Surrogate-model predictions

{"compound": "PaAs (100) covered by PrH2 (110)", "method": "ML-r2SCAN+rVV10", "W_sep [J/m^2]": 1.45}
{"compound": "BaO2 (001) covered by Tb2O2Te (102)", "method": "ML-r2SCAN+rVV10", "W_sep [J/m^2]": 0.93}
{"compound": "Pmmn Cu3Sn(100) on Cmcm LaRh(111)", "method": "ML-r2SCAN+rVV10", "W_sep [J/m^2]": 2.04}
{"compound": "CaSnF6 (01-12) covered by RhSi (111)", "method": "ML-r2SCAN+rVV10", "remark": "this method failed a lab check: work of separation", "W_sep [J/m^2]": 0.58}
{"compound": "I4/mmm NbPd3(001) on R-3m NaYS2(10-11)", "method": "ML-r2SCAN+rVV10", "remark": "this method failed a lab check: work of separation", "W_sep [J/m^2]": 1.46}
{"compound": "MnPd (110) covered by Sr (0001)", "method": "ML-r2SCAN+rVV10", "W_sep [J/m^2]": 2.07}
{"compound": "δ-NbN (100) covered by Ir (110)", "method": "ML-r2SCAN+rVV10", "W_sep [J/m^2]": 3.86}
{"compound": "Sc2C (10-10) covered by TaP (001)", "method": "ML-r2SCAN+rVV10", "W_sep [J/m^2]": 4.05}
{"compound": "ScPtSb (110) covered by Ge (110)", "method": "ML-r2SCAN+rVV10", "W_sep [J/m^2]": 1.77}
{"compound": "Pnnm NiSb2(110) on P-31m BaSb2O6(10-11)", "method": "ML-r2SCAN+rVV10", "remark": "this method failed a lab check: work of separation", "W_sep [J/m^2]": 0.88}
{"compound": "VB (010) covered by Ir (110)", "method": "ML-r2SCAN+rVV10", "W_sep [J/m^2]": 5.77}
{"compound": "P63/mmc Ta2AlC(0001) on P63/mmc Tb(10-10)", "method": "ML-r2SCAN+rVV10", "W_sep [J/m^2]": 3.36}
{"compound": "Immm Nb3B4(001) on P63/mcm Y5Ge3(10-10)", "method": "ML-r2SCAN+rVV10", "W_sep [J/m^2]": 3.15}
{"compound": "Fm-3m Ac(111) on Pnma LaYO3(100)", "method": "ML-r2SCAN+rVV10", "remark": "this method failed a lab check: work of separation", "W_sep [J/m^2]": 1.36}
{"compound": "I4/m Ga2Te5(101) on Pnma YF3(010)", "method": "ML-r2SCAN+rVV10", "W_sep [J/m^2]": 0.22}
{"compound": "Ca3GeO (121) covered by SiGe (110)", "method": "ML-r2SCAN+rVV10", "W_sep [J/m^2]": 1.61}
{"compound": "FeSi (110) covered by Co2MnSn (110)", "method": "ML-r2SCAN+rVV10", "remark": "this method failed a lab check: work of separation", "W_sep [J/m^2]": 3.94}
{"compound": "Cu15Si4 (110) covered by MgCu2 (110)", "method": "ML-r2SCAN+rVV10", "W_sep [J/m^2]": 3.28}
{"compound": "interface between CuPd (110) and MoO2 (100)", "method": "ML-r2SCAN+rVV10", "remark": "this method has passed no lab check, and failed one on pairs that react", "W_sep [J/m^2]": 1.63}
{"compound": "P41212 Ti5Si4(001) on P63mc CdBr2(0001) [4H polytype]", "method": "ML-r2SCAN+rVV10", "remark": "this method failed a lab check: work of separation", "W_sep [J/m^2]": 0.65}
{"compound": "Ag3Sn (100) covered by HfTe2 (0001)", "method": "ML-r2SCAN+rVV10", "W_sep [J/m^2]": 0.55}
{"compound": "Pb2O3 (10-1) covered by SrNbO3 (010)", "method": "ML-r2SCAN+rVV10", "remark": "this method failed a lab check: work of separation", "W_sep [J/m^2]": 3.16}
{"compound": "Pb2O3 (100) covered by trigonal SiO2 (01-11)", "method": "ML-r2SCAN+rVV10", "W_sep [J/m^2]": 0.82}
{"compound": "Nb (110) covered by ThNi2 (0001)", "method": "ML-r2SCAN+rVV10", "W_sep [J/m^2]": 4.55}
{"compound": "Fm-3m Pd(111) on Pm-3m Ti3InN(110)", "method": "ML-r2SCAN+rVV10", "W_sep [J/m^2]": 5.12}
{"compound": "Pm-3m HfIr3(110) on Pm-3m LaMg(100)", "method": "ML-r2SCAN+rVV10", "W_sep [J/m^2]": 4.1}
{"compound": "interface between Ce (111) and Nb-terminated Nb2AlC (0001)", "method": "ML-r2SCAN+rVV10", "remark": "this method has passed no lab check, and failed one on pairs that react", "W_sep [J/m^2]": 3.44}
{"compound": "InSb (110) covered by LaMg3 (110)", "method": "ML-r2SCAN+rVV10", "remark": "this method failed a lab check: work of separation", "W_sep [J/m^2]": 1.37}
{"compound": "P63/mmc Cd(10-11) on P63/mmc LaSeF(10-10)", "method": "ML-r2SCAN+rVV10", "remark": "this method failed a lab check: work of separation", "W_sep [J/m^2]": 0.45}
{"compound": "La2Si2O7 (011) covered by HfRu (110)", "method": "ML-r2SCAN+rVV10", "remark": "this method failed a lab check: work of separation", "W_sep [J/m^2]": 1.34}
{"compound": "P63/mmc Co(0001) on Pm-3m ErMg(100)", "method": "ML-r2SCAN+rVV10", "W_sep [J/m^2]": 3.26}
{"compound": "ZnO (11-20) covered by cubic SrZrO3 (110)", "method": "ML-r2SCAN+rVV10", "W_sep [J/m^2]": 1.65}